1. Mo2N/α-Ga2O3 (0001) interface: ML-r2SCAN with HSE06 band edges (remark: this method failed a lab check) Schottky barrier Φ_n 0.89 eV
2. ScGa2/GaN (000-1) interface: ML-r2SCAN with HSE06 band edges (remark: this method failed a lab check) Schottky barrier Φ_n 0.51 eV
3. VH2/Cd2SeTe (001) interface: ML-r2SCAN with HSE06 band edges (remark: this method failed a lab check) Schottky barrier Φ_n -0.09 eV
4. ZrIr2/GaSb (100) interface: ML-r2SCAN with HSE06 band edges (remark: this method failed a lab check) Schottky barrier Φ_n 0.35 eV